cubic Mn₃Ni₇O₁₃Cl in F4̄3c, No. 219
functional: ML-r²SCAN+U
hole mass: 4.7 m_e

Zn32Ta15AsO72 in P3
functional: ML-r2SCAN
hole mass: 5.9 m_e

rhombohedral ordered Rb₀.₇₅Li₀.₂₅F in R3̄c, No. 167
functional: ML-r2SCAN
hole mass: 10.8 m_e

monoclinic Sr₄Sn₃Ge₂Se₅S₆ in Cm, No. 8
functional: ML-r²SCAN+rVV10
hole mass: 0.65 m_e

cubic Cs₂Li₂CoO₄ in Pm3̄, No. 200
functional: ML-r²SCAN+U
hole mass: 15.5 m_e

orthorhombic Sr₃Mn₂O₇ in Cmc2₁, No. 36
functional: ML-r²SCAN+U
hole mass: 6.1 m_e

orthorhombic K₃Rb₉I₁₀Br₂ in Cmce, No. 64
functional: ML-r²SCAN+rVV10
hole mass: 4.5 m_e

CaMgCoF6 in P-31c
functional: ML-r²SCAN+U
hole mass: 38 m_e

orthorhombic BiAlTeO₆ in Pna2₁, No. 33
functional: ML-r2SCAN
hole mass: 1.56 m_e

tetragonal KIn₂I₃ in I4/mmm, No. 139
functional: ML-r²SCAN+rVV10
hole mass: 0.36 m_e

Y4RuCl4 in C2/c
functional: ML-r²SCAN+rVV10
hole mass: 2.51 m_e

RbSr2I5 in Immm
functional: ML-r²SCAN+rVV10
hole mass: 1.93 m_e